Values estimated by a neural network for materials that may not exist:

Q: What does ML-r2SCAN+rVV10 give for ruthenium(0001) bonded to Ti-terminated titanium tin carbide (0001) (remark: this method failed a lab check)?
A: The ideal work of separation is 5.67 J/m^2.

Q: What does ML-r2SCAN+rVV10 give for platinum(111) bonded to Nb-terminated niobium diboride (0001) (remark: this method failed a lab check)?
A: The ideal work of separation is 5.97 J/m^2.